Rough figures, taken from calculations and perturbed at random

We ran approximate HSE06 on a vacant Al site and the Hf_Al substitutional defect on neighbouring sites in θ-Al2O3 (remark: at or just beyond a band edge in HSE06) and found that its transition level above valence band (-2/-3) is 6.56 eV.

When F on the C site paired with Ge at a Si site in 4H-SiC is calculated with approximate HSE06, the binding energy (positive if they attract) (F_C(0) + Ge_Si(0) → F_C–Ge_Si(0)) is 0.95 eV.